| crystal | method | remark | electron barrier [eV] |
|---|---|---|---|
| film of LaGa2 on AlN (0001) | ML-r2SCAN with HSE06 band edges | this method failed a lab check | 2.28 |
| film of NiZn on InGaP2 (110) | ML-r2SCAN with HSE06 band edges | this method failed a lab check | 0.78 |
| TiOs on GaSb(110) | ML-r2SCAN with HSE06 band edges | this method failed a lab check | 0.25 |
| film of NbB on ZnO (10-10) | ML-r2SCAN with HSE06 band edges | this method failed a lab check | 0.00 |
| film of PdPb2 on c-BN (001) | ML-r2SCAN with HSE06 band edges | this method failed a lab check | 3.02 |
| film of NiAs on 4H-SiC (000-1) | ML-r2SCAN with HSE06 band edges | this method failed a lab check | 1.39 |
| IrO2 on c-BN(001) | ML-r2SCAN with HSE06 band edges | this method failed a lab check | 4.35 |
| film of ScGe on CdS (0001) | ML-r2SCAN with HSE06 band edges | this method failed a lab check | -0.35 |
| film of Au3In on InGaAs2 (001) | ML-r2SCAN with HSE06 band edges | this method failed a lab check | 0.07 |
| Pt5Ga3 on GaN(10-10) | ML-r2SCAN with HSE06 band edges | this method failed a lab check | 1.14 |
| film of Sc3Si5 on O-terminated diamond (110) | ML-r2SCAN with HSE06 band edges | this method failed a lab check | 2.98 |
| film of Y5Si3 on BeTe (110) | ML-r2SCAN with HSE06 band edges | this method failed a lab check | 1.16 |